Machine-learning estimates, not calculations

| Compound | Case | Theory | Migration barrier [eV] |
|---|---|---|---|
| 4H-silicon carbide | vanadium hopping between interstitial positions, charge state 0 | ML-estimated r2SCAN meta-GGA | 2.73 |